Within ML-r2SCAN+rVV10 with HSE06 band edges, the Al_Mg defect in Mg₂O₉Cu₂ in P2₁/c, monoclinic (remark: further charges may be stable) is found to have a (+1/0) level relative to the valence band maximum of 1.68 eV.
The Cl_S defect in Cu₂WS₄ (copper tungsten sulfide) in I4̄2m, tetragonal was studied in ML-HSE06 hybrid DFT (remark: further charges may be stable), where its (+1/0) level relative to the valence band maximum equals 1.31 eV.
O on Zn's site in Zn2OS in P3m1 was studied in ML-DD-RSH-CAM (remark: further charges may be stable), where its (+1/0) level relative to the valence band maximum equals 1.29 eV.
The V_Si defect in SiSnHg₂As₃P in C2, monoclinic was studied in ML-r2SCAN with HSE06 band edges (remark: further charges may be stable), where its (+1/0) level relative to the valence band maximum equals 0.15 eV.
Within ML-r2SCAN+rVV10 with HSE06 band edges, the Ni_Li defect in ThLi₂Cs₂Se₄ in C2/m, monoclinic (remark: further charges may be stable) is found to have a (+1/0) level relative to the valence band maximum of 1.36 eV.
The Sc_In defect in Pb₃In₃Li₃SeO₁₄ in P1, triclinic was studied in ML-HSE06 hybrid DFT (remark: further charges may be stable), where its (+1/0) level relative to the valence band maximum equals 0.35 eV.
The Biᵢ defect in BiIn₃Se₆ in Ia3̄, cubic was studied in ML-r2SCAN with HSE06 band edges (remark: further charges may be stable), where its (+1/0) level relative to the valence band maximum equals 1.04 eV.
The Br_Se defect in CsTeSe₃ in P2₁/c, monoclinic was studied in ML-HSE06 hybrid DFT (remark: further charges may be stable), where its (+1/0) level relative to the valence band maximum equals 0.42 eV.
Within ML-HSE06 hybrid DFT, Sr on Li's site in LiInSeS in Cc (remark: further charges may be stable) is found to have a (+1/0) level relative to the valence band maximum of 2.62 eV.
Within ML-HSE06 hybrid DFT, the Ndᵢ defect in NdOCl (neodymium oxide chloride) in P4/nmm, tetragonal (remark: further charges may be stable; 4f levels left out) is found to have a (+1/0) level relative to the valence band maximum of 4.86 eV.
The Al_B defect in Zn₃Ra₂Ba₅Ge₂B₄₂ in P2₁, monoclinic was studied in ML-DD-RSH-CAM (remark: further charges may be stable), where its (+1/0) level relative to the valence band maximum equals 0.12 eV.
Within ML-HSE06 hybrid DFT, Te on Sb's site in BaSb2O6 in P-31m (remark: further charges may be stable) is found to have a (+1/0) level relative to the valence band maximum of 3.87 eV.
Within ML-HSE06 hybrid DFT, the As_S defect in BiYSeS₂ in Fddd, orthorhombic (remark: further charges may be stable) is found to have a (+1/0) level relative to the valence band maximum of 0.54 eV.
The Te_Zn defect in Zn₂TeSiP₄ in P1, triclinic was studied in ML-r2SCAN with HSE06 band edges (remark: further charges may be stable), where its (+1/0) level relative to the valence band maximum equals 0.76 eV.
Within ML-r2SCAN with HSE06 band edges, Ag on Cu's site in Cu2SiS3 in Cc (remark: further charges may be stable) is found to have a (+1/0) level relative to the valence band maximum of 0.05 eV.
Within ML-HSE06 hybrid DFT, the Tb_Cd defect in CdAg₂SiTe₄ in I4̄2m, tetragonal (remark: further charges may be stable; 4f levels left out) is found to have a (+1/0) level relative to the valence band maximum of 1.11 eV.
Within ML-HSE06 hybrid DFT, the Mo_C defect in C₇H₁₀I₂N₂OSe in P1̄, triclinic (remark: further charges may be stable) is found to have a (+1/0) level relative to the valence band maximum of 1.17 eV.
Within ML-r2SCAN+rVV10 with HSE06 band edges, the Si_Te defect in MoTe₂ (molybdenum(IV) telluride) in P6₃/mmc, hexagonal (remark: further charges may be stable) is found to have a (+1/0) level relative to the valence band maximum of 0.23 eV.
Cl on O's site in SrCO3 in C2/c was studied in ML-HSE06 hybrid DFT (remark: further charges may be stable), where its (+1/0) level relative to the valence band maximum equals 3.57 eV.
Within ML-HSE06 hybrid DFT, the Seᵢ defect in ScPSe₃S in P1̄, triclinic (remark: further charges may be stable) is found to have a (+1/0) level relative to the valence band maximum of 0.69 eV.
The V_Po defect in Sc₂CaPo₄ in Pnma, orthorhombic was studied in ML-r2SCAN with HSE06 band edges (remark: further charges may be stable), where its (+1/0) level relative to the valence band maximum equals 0.69 eV.
The In_Cd defect in ZnCd₂Te₃ in Cc, monoclinic was studied in ML-HSE06 hybrid DFT (remark: further charges may be stable), where its (+1/0) level relative to the valence band maximum equals 1.75 eV.
The V_F defect in AsSeF in P2₁/m, monoclinic was studied in ML-HSE06 hybrid DFT (remark: further charges may be stable), where its (+1/0) level relative to the valence band maximum equals 0.98 eV.
Within ML-HSE06 hybrid DFT, Pr on Sr's site in SrWO4 in I41/a (remark: further charges may be stable; 4f levels left out) is found to have a (+1/0) level relative to the valence band maximum of 4.93 eV.